ML estimates (not calculations):

| formula | symmetry | functional | enthalpy of formation [eV per atom] |
|---|---|---|---|
| Ba2Sm2SiBPt5Rh2 | P1, triclinic | ML-r2SCAN | -0.96 |
| TlNaSb4 | C2, monoclinic | ML-r2SCAN+rVV10 | -0.12 |
| Ga3NiYGe | P4mm, tetragonal | ML-r2SCAN | -0.52 |
| Pd6FZn | Pmmm, orthorhombic | ML-PBEsol | -0.31 |
| Ru2Rh5Au2 | P-1 | ML-r2SCAN | 0.07 |
| SrY2Si3O10 | C2 | ML-r2SCAN | -3.41 |
| Pt9Ir8Ni4Cu2Co | C2/m, monoclinic | ML-r2SCAN | -0.04 |
| Ir6PdCa2 | P-3m1, trigonal | ML-r2SCAN | -0.30 |